Calculated results with some random noise added

When As on N's site next to Li on Ga's site in wurtzite GaN is calculated with approximate HSE06 (remark: As_N–Li_Ga(+4) can rearrange into a lower defect; As_N–Li_Ga(+4) may not be converged; As_N–Li_Ga can rearrange into a lower defect; a lower state of As_N–Li_Ga(+4) may be missing), the binding energy (positive if they attract) (As_N(+1) + Li_Ga(+1) + 2 h⁺ → As_N–Li_Ga(+4)) is 4.18 eV. When a nearest-neighbor pair of an yttrium atom occupying a hafnium site and substitutional barium on the hafnium sublattice in baddeleyite-type HfO2 is calculated with approximate HSE06 (remark: Ba_Hf–Y_Hf(-1) has rearranged away from the named sites; the host may rearrange around Ba_Hf–Y_Hf(-1); the host may rearrange around Ba_Hf(0)), the binding energy (positive if they attract) (Ba_Hf(0) + Y_Hf(-1) → Ba_Hf–Y_Hf(-1)) is 0.1 eV. When a complex of C on the Al site and N at an O site in α-Al2O3 is calculated with approximate HSE06, the fixed-charge binding energy (q = -2) is 1.59 eV. We ran approximate HSE06 on the Hf_Ga-Li_Ga pair in beta-Ga2O3 and found that its binding energy associated with Hf_Ga(+1) + Li_Ga(-2) → Hf_Ga–Li_Ga(-1) is 1.34 eV. We ran approximate HSE06 on N on S's site next to a vacancy of S in 2H-WS2 (P63/mmc) (remark: N_S–v_S(-2) has its parts in two layers) and found that its energy released by the reaction N_S(-1) + v_S(-1) → N_S–v_S(-2) is -0.27 eV. When the P_In-Si_In pair in zinc-blende InP is calculated with approximate HSE06, the charge-conserving binding energy for P_In(+2) + Si_In(+1) → P_In–Si_In(+3) is -0.42 eV. We ran approximate HSE06 on a complex of Sr at a Hf site and Ta at a Hf site in Hf0.5Zr0.5O2 in hafnia's polar orthorhombic form, with Hf and Zr in alternate (001) planes and found that its binding energy in the neutral charge state is 4.2 eV. We ran approximate HSE06 on the Al_In substitutional defect directly beside the Al-on-In substitution in bixbyite In2O3 (Ia-3) and found that its binding energy (positive if they attract) (between neutral defects) is -0.2 eV.